In place of calculations or measurements, all entries below give a machine-learned model's estimate of what the named method would yield. Some random noise has been added.

The table lists the estimated r2SCAN energy of segregation (dopant at the optimal interface site minus dopant in the semiconductor) for an interstitial S atom located at the SiGe(001)/Sr5Si3 boundary (remark: an idealized interface) as -5.6 eV.
We report the estimated r2SCAN best-site segregation energy (interface minus semiconductor interior) for one Ta atom in an interstitial position at the plane of contact between ZrSi (FeB type) and Ge(110) (remark: an idealized interface) as -3.19 eV.
Estimated r2SCAN predicts the segregation energy (final minus initial energy as the dopant leaves the semiconductor interior for the best interface site) for one Na atom in an interstitial position at the Ge(001) face beneath a layer of amorphous Al2Si2O7 (remark: an idealized interface; a learned potential made the glass) to be -4.0 eV.
Method: estimated HSE06; property: defect binding energy (pair and separate parts all uncharged, positive means bound); structure: the Ta_Ti substitutional defect immediately neighbouring one Au atom in an interstitial position in rutile TiO2; value: about 1.8 eV.
We report the estimated r2SCAN+rVV10 relaxed work of separation for rock salt-type LiF(001) covered first with a sheet density of 1.3e15 O atoms per cm² and then with Sn(100) (remark: this method failed a lab check: a work of adhesion's change between two substrates) as 0.48 J/m².
The estimated r2SCAN value of the work of separation after relaxation for an overlayer of Pt(111) on GeO2(101) (rutile structure) with 11.9 atoms/nm² of Zr at the buried interface (remark: not checked against measurements) is about 5.1 J/m².
In the case of Si at a site normally held by Ge where Ir2Si (Co2Si type) meets Ge(110) (remark: an idealized interface), the energy of segregation (dopant at the optimal interface site minus dopant in the semiconductor) from estimated r2SCAN is -0.59 eV.
System: the Au(001)/HfO2(-111) (baddeleyite structure) interface with Mn impurities at 5.7e14 cm⁻² (remark: this method failed a lab check: a work of adhesion's change between two substrates); functional: estimated r2SCAN+rVV10; work of separation (relaxed separated slabs minus the joined interface, per unit area, with the impurity on its preferred side): 1.54 J/m2.
Here the neutral-pair binding energy (positive when the pair is more stable than its separate neutral parts) for Zr on the Ge sublattice and an interstitial W atom side by side in germanium is given by estimated HSE06 as 1.9 eV.
Next is Pt at a site normally held by Ga and the Si-on-Ga substitution in adjacent positions in the GaN lattice, where estimated HSE06 puts the pairing energy (isolated neutral defects minus neutral pair, positive if bound) at 1.1 eV.
The work of separation that estimated r2SCAN+rVV10 assigns to the NiAl(110)/VSi2(11-21) (C40 structure) junction incorporating an amount of Si equivalent to 0.45 ML (remark: this method has passed no lab check, and failed one on pairs that react) is 2.29 J/m².
Estimated work of separation for a layer of Au(001) on a substrate of TiSi(110) (FeB structure) with a sheet density of 3.6e14 H atoms per cm² sandwiched between them (remark: this method has passed no lab check, and failed one on pairs that react) (estimated r2SCAN+rVV10): 2.4 J/m2.
The estimated HSE06 result for the pairwise binding energy of Sr on the Zn sublattice directly beside the O-on-Se substitution in zinc-blende ZnSe (remark: all defects neutral) is 1.51 eV.
Modelling the RuAl(110)/rhenium diboride-type ReB2(10-10) interface with 0.78 ML of Ti (remark: this method has passed no lab check, and failed one on pairs that react) with estimated r2SCAN+rVV10, one finds that the impurity-modified work of separation is 5.3 J/m².
The short answer is that the estimated HSE06 neutral-state binding energy for the nearest-neighbour pair of Ca on the Ge sublattice and one Zr atom in place of a host Si atom in SiGe is 2.04 eV.
Using estimated HSE06, we find that the binding energy (cost of moving the two defects far apart, all species neutral) for a complex of interstitial Fe and an extra Au atom between lattice sites at nearest-neighbour separation in SnO2 (P42/mnm) is 0.6 eV.
For Ge (Fd-3m) containing Zn at an interstitial site attached to a cluster of three Bi substituted next to a vacancy, we find the estimated HSE06 trap binding energy (last interstitial only, all species neutral, positive if trapped) to be 2.2 eV.
Density functional theory with estimated r2SCAN puts the relaxed work of separation (impurity left on the energetically preferred surface) for the Cr(110)-on-X2 oxyorthosilicate-type Y2SiO5(001) interface carrying Cr at 0.29 monolayer coverage (remark: not checked against measurements) at 1.6 J/m².
